Estimates for ideal, clean interfaces

Within ML-estimated r²SCAN+rVV10, a Pm-3m ScPt3 (100)/Fm-3m CsH (100) stack (remark: this method failed a lab check: work of separation) is found to have a work of separation of 1.62 J/m².

Within ML-estimated r²SCAN+rVV10, P-3m1 TiSe2(0001) on P63/mmc NbSe2(0001) is found to have a work of separation of 0.43 J/m².

a P21/m ZrTe3 (001)/R-3m Sr2NBr (10-14) stack was studied in ML-estimated r²SCAN+rVV10 (remark: this method failed a lab check: work of separation), where its work of separation equals 0.58 J/m².

the Nb-terminated aluminium diboride-structured NbB2 (0001)–RuAl (110) interface was studied in ML-estimated r²SCAN+rVV10 (remark: this method has passed no lab check, and failed one on pairs that react), where its work of separation equals 5.2 J/m².

P6222 CrSi2(10-10) on P213 FeSi(110) was studied in ML-estimated r²SCAN+rVV10, where its work of separation equals 4.43 J/m².

Within ML-estimated r²SCAN+rVV10, a P63/mmc InSe (0001)/Pnnm CaBr2 (010) stack is found to have a work of separation of 0.13 J/m².

a Fm-3m NbN (100)/I4/mmm TiAl3 (001) stack was studied in ML-estimated r²SCAN+rVV10, where its work of separation equals 2.33 J/m².

a Pm-3m NbIr3 (110)/Fm-3m Pt (111) stack was studied in ML-estimated r²SCAN+rVV10, where its work of separation equals 4.88 J/m².

the C40-structured TaSi2 (10−11)–Ir (001) interface was studied in ML-estimated r²SCAN+rVV10 (remark: this method has passed no lab check, and failed one on pairs that react), where its work of separation equals 5.15 J/m².

a P4/nmm BaHCl (001)/Fm-3m RbF (100) stack was studied in ML-estimated r²SCAN+rVV10, where its work of separation equals 0.24 J/m².

a Pm-3m ScPt (110)/Cmc21 BaMgF4 (010) stack was studied in ML-estimated r²SCAN+rVV10 (remark: this method failed a lab check: work of separation), where its work of separation equals 0.64 J/m².

the FeB-structured ZrSi (111)–Al (001) interface was studied in ML-estimated r²SCAN+rVV10 (remark: this method has passed no lab check, and failed one on pairs that react), where its work of separation equals 2.44 J/m².